Estimates, from a fitted model

Columns: ML-estimated E_g [eV]; ML-estimated relative permittivity; ML-estimated Debye temperature θ_D [K]
Li0.02Cu0.98Cd2InSe4 is 1.09, 10.9, 198
Ag2.05Pd0.98Sn0.495Ge0.495Se4 is 0.88, 14.0, 167
PbNb2V2S11 is 0.72, 23.3, 248
Sr2NiW0.97Mo0.03O6 is 3.04, 17.2, 417
P3Nd(PbO4)3 is 4.32, 25.8, 320
LiCd0.4Ca0.6BO3 (P-6, no. 174) is 5.00, 10.1, 476
Al0.14Ga0.86P is 2.29, 10.9, 445
Sr2AlP3O11 is 7.28, 7.7, 487
Li0.351Zn1.1Cu1.599Sn0.96Se4 is 1.13, 11.6, 242
Ca2MgAs2 is 1.74, 14.1, 327
TbReMoO8 (P2_1/c, no. 14) is 2.75, 9.9, 289
KTaS3 is 1.12, 39.1, 222
Eu3CuAg4Bi2Cl21 is 2.45, 8.6, 155
AgBiAs2Se6 (P-31c, no. 163) is 1.03, 37.2, 173
InCl3 (indium(III) chloride) is 5.10, 6.4, 166
Zn0.25Sn0.75S2 is 2.17, 12.5, 245